Estimates for ideal, clean interfaces

Q: What does ML-predicted r²SCAN+rVV10 give for tetragonal ZnSnAs2(110) grown on cubic BaTe(100)?
A: The work of separation is 0.42 J/m².

Q: What does ML-predicted r²SCAN+rVV10 give for trigonal SrZn2As2(0001) grown on rhombohedral BiI3(01-12)?
A: The work of separation is 0.41 J/m².

Task: estimate the ML-predicted r²SCAN+rVV10 result for cubic LaPb3(110) grown on monoclinic As2Se3(010) (remark: this method failed a lab check: work of separation).
Answer: work of separation 0.75 J/m²

Q: What does ML-predicted r²SCAN+rVV10 give for cubic Th(100) grown on hexagonal Sm(0001)?
A: The work of separation is 2.11 J/m².

Q: What does ML-predicted r²SCAN+rVV10 give for cubic VIr3(110) grown on cubic TiRe(110)?
A: The work of separation is 5.73 J/m².

Q: What does ML-predicted r²SCAN+rVV10 give for rhombohedral RbErO2(0001) grown on monoclinic MnPS3(001)?
A: The work of separation is 0.27 J/m².

Task: estimate the ML-predicted r²SCAN+rVV10 result for P-3m1 ZrTe2(0001) on Cmcm Al2TiO5(011) (remark: this method failed a lab check: work of separation).
Answer: work of separation 0.2 J/m²

Q: What does ML-predicted r²SCAN+rVV10 give for monoclinic LiTa3O8(110) grown on cubic PbS(110)?
A: The work of separation is 0.5 J/m².

Task: estimate the ML-predicted r²SCAN+rVV10 result for Fm-3m NbC(100) on P43212 ZnP2(001) (remark: this method failed a lab check: work of separation).
Answer: work of separation 0.89 J/m²

Task: estimate the ML-predicted r²SCAN+rVV10 result for I4/mcm Co2B(101) on Fm-3m ZrN(100).
Answer: work of separation 3.22 J/m²

Q: What does ML-predicted r²SCAN+rVV10 give for cubic Mo(110) grown on monoclinic Ca3WO6(010) (remark: this method failed a lab check: work of separation)?
A: The work of separation is 2.17 J/m².

Task: estimate the ML-predicted r²SCAN+rVV10 result for cubic V3Ge(110) grown on tetragonal FePd(101).
Answer: work of separation 3.98 J/m²

Task: estimate the ML-predicted r²SCAN+rVV10 result for cubic Mo3Ga(111) grown on hexagonal Zr2InN(0001).
Answer: work of separation 3.93 J/m²

Task: estimate the ML-predicted r²SCAN+rVV10 result for cubic SrCl2(110) grown on cubic C(110).
Answer: work of separation 0.29 J/m²

Q: What does ML-predicted r²SCAN+rVV10 give for cubic FeRh(100) grown on tetragonal Cr5B3(112)?
A: The work of separation is 5.36 J/m².

Task: estimate the ML-predicted r²SCAN+rVV10 result for cubic NaCl(100) grown on cubic CaSe(100).
Answer: work of separation 0.27 J/m²

Q: What does ML-predicted r²SCAN+rVV10 give for rhombohedral AlF3(11-20) grown on orthorhombic GeAsSe(001)?
A: The work of separation is 0.22 J/m².

Q: What does ML-predicted r²SCAN+rVV10 give for cubic HoHg(100) grown on rhombohedral MoB2(10-14)?
A: The work of separation is 3.29 J/m².

Task: estimate the ML-predicted r²SCAN+rVV10 result for tetragonal HfO2(001) grown on rhombohedral Ga3PO7(11-20).
Answer: work of separation 1.81 J/m²

Task: estimate the ML-predicted r²SCAN+rVV10 result for orthorhombic Ti9Se2(010) grown on cubic Mo3Ge(100).
Answer: work of separation 3.27 J/m²

Task: estimate the ML-predicted r²SCAN+rVV10 result for orthorhombic BaAg2(112) grown on orthorhombic Zn2SnO4(001) [spinel (100)] (remark: this method failed a lab check: work of separation).
Answer: work of separation 1.77 J/m²

Q: What does ML-predicted r²SCAN+rVV10 give for rhombohedral NaErS2(0001) grown on TiO2(110) (P42/mnm)?
A: The work of separation is 0.48 J/m².

Task: estimate the ML-predicted r²SCAN+rVV10 result for Im-3m W(110) on P63/mcm Sc5Ge3(10-11).
Answer: work of separation 3.21 J/m²

Task: estimate the ML-predicted r²SCAN+rVV10 result for hexagonal NiAs(10-10) grown on orthorhombic TaNi3(100).
Answer: work of separation 3.15 J/m²